Surrogate-model predictions

4H-SiC [P6$_{3}$mc], defect pair of a Si antisite on the C site and K at an interstitial site by ML-estimated DFT-HSE06 -> binding energy for (Si$_{\mathrm{C}}$–K$_{\mathrm{i}}$)$^{+2}$ from Si$_{\mathrm{C}}^{+1}$ + K$_{\mathrm{i}}^{+1}$ (energy released on pairing) -0.03 eV